Estimates, from a fitted model

For each compound: ML-estimated longitudinal acoustic velocity [km/s]; ML-estimated melting point T_m [kelvin]
Fe$_{0.3}$Cu$_{0.7}$Ge$_2$ 4.80 843
Mg$_2$Si$_{0.44}$Sn$_{0.4675}$Zn$_{0.0825}$Bi$_{0.01}$ 5.8 1117
Ba0.42Ni4Sb6.3Si5.7 4.91 1123
Zr$_{0.03}$Ta$_{0.97}$ 4.19 3112
Ba$_{0.42}$Sn$_{5.38}$Sb$_{6.62}$Ni$_4$ 4.35 1046
Nb3O2 7.0 2154
RbNdV$_4$O$_{12}$ [C2/c] 4.98 1275
Zn$_2$Si$_{0.196}$Ge$_{0.294}$Sn$_{0.5}$Bi$_{0.01}$ [Fm$\bar{3}$m] 4.21 749
O$_{0.995}$Se$_{0.005}$ 2.87 177
RbLi8Ga3P6 5.7 1239
Cr$_{0.46}$Ru$_{0.54}$ [Pm$\bar{3}$n] 6.0 1791
K$_4$H$_9$F$_{13}$ 3.95 369
Cs$_4$HfO$_4$ 2.94 1147
TiNb$_3$Se$_{10}$ 3.61 1269
Cu$_{0.7}$Li$_{0.3}$InTe$_2$ 3.26 996
K$_8$Cd$_{15.2}$Cu$_{2.8}$N$_{28}$ [Pm$\bar{3}$n] 4.49 973